Output of a DFT surrogate (not simulated directly):

[ML-HSE06 with spin–orbit coupling] Ga0.5625Al0.4375N/GaAs heterostructure, strained to ZnO (10−10) (remark: this method failed a lab check): conduction band step from Al0.4375Ga0.5625N to GaAs = -0.5 eV
[ML-HSE06 with spin–orbit coupling] In0.3125Ga0.6875As0.25Sb0.75/Al0.5Ga0.5As0.3125Sb0.6875 heterostructure, strained to GaSb (001) (remark: this method failed a lab check): conduction band step from In0.3125Ga0.6875As0.25Sb0.75 to Al0.5Ga0.5As0.3125Sb0.6875 = 0.5 eV
[ML-HSE06 with spin–orbit coupling] ZnO/Mg0.0625Cd0.125Zn0.8125O heterostructure, strained to Cd0.24Zn0.76O (10−10) (remark: this method failed a lab check): conduction band step from ZnO to Mg0.0625Cd0.125Zn0.8125O = -0.2 eV
[ML-HSE06 with spin–orbit coupling] Ga0.6875Al0.3125As/AlP0.4375As0.5625 heterostructure, strained to GaAs (001) (remark: this method failed a lab check): conduction band step from Al0.3125Ga0.6875As to AlAs0.5625P0.4375 = -0.4 eV
[ML-HSE06 with spin–orbit coupling] Ga0.1875Al0.8125N/Ga0.875In0.125N heterostructure, strained to Al0.25Ga0.75N (0001) (remark: this method failed a lab check): conduction band step from Al0.8125Ga0.1875N to In0.125Ga0.875N = -1.4 eV
[ML-HSE06 with spin–orbit coupling] In0.5Al0.5As0.75Sb0.25/GaSb heterostructure, strained to InP (001) (remark: this method failed a lab check): conduction band step from In0.5Al0.5As0.75Sb0.25 to GaSb = 0.3 eV
[ML-HSE06 with spin–orbit coupling] Ga0.9375In0.0625As/Ge0.84375Si0.15625 heterostructure, strained to Si0.25Ge0.75 (001) (remark: this method failed a lab check): conduction band step from In0.0625Ga0.9375As to Si0.15625Ge0.84375 = 0.1 eV
[ML-HSE06 with spin–orbit coupling] ZnO/Al0.75In0.25N heterostructure, strained to GaN (0001) (remark: this method failed a lab check): conduction band step from ZnO to In0.25Al0.75N = 0.5 eV